Approximate values: calculated results with some random noise added.

Question: For Sb incorporated on the As sublattice at the Al0.25Ga0.75As-on-GaAs(001) interface (1.56×10¹⁴ cm⁻²), what is the change in the band discontinuities ΔE_v and ΔE_c (Al0.25Ga0.75As minus GaAs) in approximate HSE06 hybrid DFT? Answer: about 0.0 eV.
As for Al incorporated on the Ga sublattice at the InAs-on-GaSb(001) interface (0.66×10¹⁴ cm⁻²), the change in the band discontinuities ΔE_v and ΔE_c (InAs minus GaSb) with approximate r2SCAN meta-GGA comes out at about 0.0 eV.
We consider O as an interstitial at the interface of GaP on Si(001) (1.69×10¹⁴ per cm²), for which the approximate r2SCAN meta-GGA band offset shift (GaP − Si) is 0.04 eV.
Q: What is the approximate HSE06 hybrid DFT band offset shift (Si0.75Ge0.25 − Si) for the Si0.75Ge0.25/Si(001) heterojunction with Pb on an interfacial Ge or Si site (1.69×10¹⁴ cm⁻²) (remark: the alloy is an ordered stand-in)? A: 0.0 eV.
Our approximate r2SCAN meta-GGA estimate of the change in the band discontinuities ΔE_v and ΔE_c (InAs minus GaSb) for B incorporated on the Ga sublattice at the InAs-on-GaSb(001) interface (1.33×10¹⁴ cm⁻²) is -0.01 eV.
With the approximate r2SCAN meta-GGA functional, the band offset shift (Si0.75Ge0.25 − Si) for N in place of Ge or Si at the interface of Si0.75Ge0.25 on Si(001) (0.84×10¹⁴ per cm²) (remark: another sort of site lies lower; the alloy is an ordered stand-in; a nearly equal site gives another shift) works out to -0.01 eV.
The short answer is that the approximate r2SCAN meta-GGA change in the band discontinuities ΔE_v and ΔE_c (In0.25Ga0.75As minus GaAs) for N incorporated on the As sublattice at the In0.25Ga0.75As-on-GaAs(001) interface (1.56×10¹⁴ cm⁻²) is 0.0 eV.
